All results below come from a machine-learned surrogate that estimates what the named method would give; none is a calculation or measurement. Some random noise has been added.

In ML-estimated HSE06, the neutral-pair binding energy (positive when the pair is more stable than its separate neutral parts) associated with the first-neighbour pair formed by a single Ru interstitial and interstitial O in germanium is 0.5 eV.
Applied to Mo(110) bonded to orthorhombic perovskite-type LaScO3(001) with H impurities at 9.7e14 cm⁻² in between (remark: not checked against measurements), ML-estimated r2SCAN gives the relaxed interfacial work of separation as about 0.91 J/m².
Within the ML-estimated r2SCAN+rVV10 approximation, the relaxed work of adhesion for B-ended aluminium diboride-type TiB2(0001) covered first with C at 4.7 atoms per nm² and then with Fe(110) (remark: this method has passed no lab check, and failed one on pairs that react) takes the value about 4.4 J/m².
Method: ML-estimated HSE06; property: capture energy (drop in energy on adding one neutral interstitial to the neutral cluster); structure: a single N3V defect in Si (Fd-3m) with interstitial Co attached; value: 1.2 eV.
The table lists the ML-estimated HSE06 binding energy for a substitutional Sb atom in the first coordination shell of Si occupying one Ge site in germanium (remark: all defects neutral) as 0.0 eV.
With ML-estimated HSE06, the pair binding strength (energy by which the neutral pair lies below its separate neutral constituents) for BeO (P63mc) with a single Pd interstitial sitting right next to a single Si atom replacing Be is 1.3 eV.
The entry for an extra Ni atom between lattice sites in the first coordination shell of Hf on the C sublattice in C records the ML-estimated HSE06 binding energy (neutral pair relative to its separate neutral parts, positive if bound) as 1.91 eV.
When the Sb_Sn substitutional defect immediately neighbouring substitutional As on the O site in rutile SnO2 is treated with ML-estimated HSE06, the neutral complex binding energy is 1.2 eV.
The short answer is that the ML-estimated HSE06 neutral binding energy (referenced to the two isolated neutral defects, positive if pairing is favoured) for a single Ta atom replacing Sn adjacent to B occupying one Sn site in litharge-type SnO is 0.2 eV.
Note that the ML-estimated r2SCAN bulk-to-interface segregation energy for an interstitial Cu atom at the plane of contact between amorphous Al2O3 and Si(001) (remark: an idealized interface; a learned potential made the glass) is about -1.01 eV.
Estimated relaxed work of separation (cost per unit area of detaching the film, with the impurity on the more favourable face) for an interface holding an amount of F equivalent to 3/4 ML between Au(111) and HfO2(-111) (baddeleyite structure) (remark: this method failed a lab check: a work of adhesion's change between two substrates) (ML-estimated r2SCAN+rVV10): 2.0 J/m².
ML-estimated r2SCAN+rVV10 puts the relaxed adhesion energy (work per area to split the interface, minimized over which surface keeps the impurity) for Sb(0001) in contact with Ta2Si(101) (CuAl2 structure) across an interface containing N impurities at 1.2e15 cm⁻² (remark: this method has passed no lab check, and failed one on pairs that react) at 0.5 J/m².
For Ir(111)/baddeleyite-type ZrO2(-111) with H at a coverage of 0.57 ML between film and substrate (remark: not checked against measurements), the relaxed interfacial work of separation expected from ML-estimated r2SCAN is 0.5 J/m².
Q: What is the ML-estimated HSE06 association energy (energy released on pairing, with all species neutral) for the nearest-neighbour pair of Ag on the Y sublattice and P at a site normally held by O in Y2O3 (Ia-3)? A: 2.5 eV.
Our ML-estimated r2SCAN estimate of the bulk-to-interface transfer energy (dopant energy at the best interface site minus that in the semiconductor) for a single Zr interstitial at the interface of SiGe(001) with an overlayer of Lu (hcp) (remark: an idealized interface) is about -1.8 eV.
For reference, the ML-estimated HSE06 complex binding energy (sum of the two neutral formation energies minus that of the neutral pair) for one H atom in an interstitial position as a nearest neighbour of In occupying one B site in BN (F-43m) is 1.1 eV.
